# Values estimated by a neural network for possibly hypothetical materials

Compound & Symmetry & Functional & Result \\
\hline
Ga₆PdSb₂ & P-62m, hexagonal & ML-r²SCAN & Young's modulus (Y) 31.6 GPa \\
SrIn₁₀Ga₂ & Fmmm, orthorhombic & ML-r²SCAN & lowest volume plasmon energy E_p 11.2 eV \\
Zr₆NbIn₂N₂ & P3, trigonal & ML-r²SCAN & universal anisotropic index 0.231 \\
Mg₂Rh₉Sb & P4/mmm, tetragonal & ML-r²SCAN & ε_1 at 633 nm -17.9 \\
La₄PTeSe₂ & Imma, orthorhombic & ML-r²SCAN+rVV10 & DFT+SOC formation energy -2.10 eV/atom \\
AgCdGaO₃ & P6₃, hexagonal & ML-r²SCAN+rVV10 and r²SCAN & magnitude of the piezoelectric charge constant under hydrostatic pressure 0.64 pC/N \\
Pt₃Zn & Cmcm, orthorhombic & ML-r²SCAN & interband ε_2 at 1 eV 51.6 \\
Zr4C2AsTe & R-3m & ML-r²SCAN & quasi-static Q_LSPR (−ε_1/ε_2) at 633 nm 0.01 \\
HfAl₃In₂Pt₁₈Rh₆ & P-4, tetragonal & ML-r²SCAN & reflectivity for light of wavelength 650 nm 63.8 % \\
SrTh2S5 & P21/c & ML-r²SCAN+rVV10 & lateral contraction ratio ν 0.289 \\
TbNb₅InW₂Se₂ & P6₃/mmc, hexagonal & ML-r²SCAN & largest intraband plasma frequency 3.23 eV \\
Zr₆IrAg & R-3, rhombohedral & ML-r²SCAN & interband ε_2 at 1.25 eV 40.4 \\